Machine-learning estimates, not calculations

α-OSn in P4/nmm, silver–tellurium complex (Ag_Sn–Te_O); surrogate DFT-HSE06 (remark: shallow levels aren't counted); trap level Et − Ev (−/0) 0.39 eV
InP, boron–zinc complex (B_In–Zn_In); ML-predicted DFT-HSE06; complex binding energy for EF at the CBM (positive if bound) -0.05 eV
monoclinic HfO2 in P21/c, cobalt–copper complex (Co_i–Cu_i); surrogate DFT-HSE06; complex binding energy for EF at midgap (positive if bound) 0.16 eV
alpha-Al2O3, germanium–niobium complex (Ge_Al–Nb_Al); ML-predicted DFT-HSE06 (remark: shallow levels aren't counted); trap level Et − Ev (4−/3−) 8.07 eV
α-quartz SiO2 in P3221, Be on Si's site next to interstitial H; ML-DFT-HSE06 (remark: shallow levels aren't counted); trap level Et − Ev (−/0) 1.57 eV
4H-CSi, bromine–cobalt complex (Br_Si–Co_i); ML-estimated DFT-HSE06; complex binding energy for neutral defects (positive if bound) 1.71 eV
AlN, bromine–magnesium complex (Br_N–Mg_Al); estimated DFT-HSE06; complex binding energy for EF at the CBM (positive if bound) 0.43 eV
wurtzite GaN in P63mc, Ga on N's site next to Se on N's site; ML-predicted DFT-HSE06 (remark: shallow levels aren't counted); trap level Et − Ev (+/2+) 1.39 eV
Si, carbon–sodium complex (C_i–Na_i); ML-estimated DFT-HSE06; complex binding energy for neutral defects (positive if bound) 1.2 eV
rhombohedral AlLaO3, boron–boron complex (B_La–B_La); surrogate DFT-HSE06; complex binding energy for (B_La-B_La)^0 formed from B_La^0 + B_La^0 (positive if bound) 0.85 eV
A-type La2O3, sulfur–manganese complex (S_O–Mn_i); surrogate DFT-HSE06; complex binding energy for (S_O-Mn_i)^+ formed from S_O^0 + Mn_i^+ (positive if bound) 0.56 eV
m-O2Zr, sodium–titanium complex (Na_Zr–Ti_Zr); surrogate DFT-HSE06 (remark: shallow levels aren't counted); trap level Et − Ev (−/+) 0.67 eV
h-BN in P63/mmc, As on B's site next to interstitial Cl; estimated DFT-HSE06 (remark: shallow levels aren't counted); trap depth Ec − Et (+/3+) 4.86 eV
2H-MoS2, lithium–titanium complex (Li_Mo–Ti_Mo); ML-DFT-HSE06; complex binding energy for neutral defects (positive if bound) 0.76 eV
InGaAs2 in P-4m2, Fe migration by the interstitial mechanism, ordered zinc-blende, charge 0; estimated DFT-HSE06; migration barrier 0.3 eV
ordered Hf0.5Zr0.5O2 in Pc, nitrogen–iron complex (N_O–Fe_i), chemically ordered alloy; ML-DFT-HSE06; complex binding energy for Fermi level at the host's own trapped hole's level (positive if bound) -2.7 eV